Properties predicted by machine learning for materials that may not exist:

Crystal  Theory  Electron barrier [eV]
SiO2(001) (α-cristobalite type)–Mg(0001) interface  ML-r2SCAN+rVV10 with HSE06 band edges  2.5